Estimates, from a fitted model

For each compound: ML-estimated highest optical phonon frequency [cm^-1]; ML-estimated elastic modulus [GPa]; ML-estimated melting point [kelvins]; ML-estimated formation enthalpy [eV/atom]; ML-estimated bulk modulus B [GPa]
CaO<sub>2</sub>, 900, 138, 1671, -2.26, 110
EuGa6 (space group Pm-3m), 240, 75, 859, -0.36, 55
YbAsS<sub>4</sub>, 440, 43.9, 1104, -0.92, 34
In<sub>3</sub>Ge<sub>2</sub>Pb (space group Cmcm), 170, 42.9, 457, 0.00, 46
EuIS, 270, 38.3, 1308, -1.90, 30
Sm<sub>2</sub>MnCuO<sub>6</sub>, 630, 171, 1800, -2.72, 160
CuMgO2, 580, 217, 1874, -1.92, 130
NdCsSO5, 1200, 55, 1342, -2.61, 45
K<sub>2</sub>WCl<sub>6</sub>, 350, 19.7, 799, -1.63, 17
NdAs2O, 450, 98, 1586, -1.82, 80
KSn<sub>2</sub>As<sub>2</sub>, 220, 48.8, 966, -0.35, 36
ReHg2S6, 470, 33.3, 919, -0.24, 25
As2Ca2O7, 960, 116, 1525, -2.37, 90
ZrNiSe3 (space group R-3), 260, 72, 1446, -1.02, 53
Li9N2.5S1.5 (space group Pm-3m), 680, 104, 1226, -0.80, 54
FeAuO<sub>2</sub> (space group R-3m), 680, 137, 1533, -1.08, 170
Ca3FeH2OF9, 1400, 68, 964, -3.17, 64
CaMg3 (space group Pm-3m), 270, 48.6, 945, -0.09, 31
Rb<sub>2</sub>La<sub>3</sub>H<sub>3</sub>W<sub>2</sub>O<sub>10</sub>, 1800, 84, 1367, -2.41, 69
Ag3AlCl6, 430, 17.2, 545, -1.13, 23
SrBeCr<sub>3</sub>O<sub>8</sub>, 950, 126, 1725, -2.50, 90
Ba2CuO2Cl2, 480, 76, 1334, -2.42, 55
Pr(HO)<sub>2</sub> (space group P-3m1), 3200, 83, 1206, -2.25, 63
TiFeBi0.92Nd0.08PbO6 (space group No. 99), 710, 115, 1298, -2.00, 90
Rb<sub>2</sub>PdCl<sub>4</sub>, 330, 18.3, 753, -1.65, 14
Na<sub>0.1</sub>Ni<sub>1.9</sub>Mo<sub>3</sub>O<sub>8</sub>, 810, 157, 1599, -1.78, 160
K<sub>2</sub>PtI<sub>4</sub>, 190, 14.7, 762, -1.06, 11
Cs<sub>2</sub>Te<sub>0.1</sub>Se<sub>0.9</sub>Cl<sub>6</sub>, 310, 17.5, 834, -1.34, 13
Ce<sub>3</sub>Nd<sub>4</sub>Cl (space group I4/mcm), 180, 46.1, 1127, -0.50, 33
CaNiN<sub>4</sub>, 1600, 108, 1233, -0.14, 80
Ge0.73Sn0.27, 280, 88, 799, 0.03, 67
ZrSe1.79S0.21, 290, 59, 1537, -1.53, 37